# Values estimated by a neural network for materials that may not exist

Calculations on Mg2Au11 (No. 68) with ML-DFT-r2SCAN yield a reflectance (450 nm) of 50.0 %.
Calculations on Ni2GeTe2 (No. 194) with ML-r2SCAN+rVV10 yield a reflectance (450 nm) of 51.4 %.